Predictions of a model fitted to DFT (not calculations)

HgCd2MgO4 (P3m1) | ML-HSE | estimated band gap 1.09 eV
Bi24Nb2O41 (P222) | ML-HSE | estimated band gap 2.64 eV
AcTaV2In2N8 (P-31m) | ML-HSE | estimated band gap 2.32 eV
Bi2VO4 (P42/mbc) | ML-HSE | estimated band gap 0.59 eV
Cu2AsPO5 (P1) | ML-HSE | estimated band gap 2.72 eV
CoGaIn2Ge4C (P-3m1) | ML-HSE | estimated band gap 0.00 eV
SnTi3O8 (R-3m) | ML-HSE | estimated band gap 3.58 eV
InY3S2 (P63/mmc) | ML-HSE | estimated band gap 0.00 eV
ordered K0.5Na0.5NbO3 (Amm2) | ML-HSE | estimated band gap 3.34 eV
In3ZnLa6Li3Se16 (R3c) | ML-HSE | estimated band gap 2.53 eV
K4V2S11 (Pca21) | ML-HSE | estimated band gap 2.15 eV
LiTl2Zn3Br9 (R-3m) | ML-HSE | estimated band gap 4.31 eV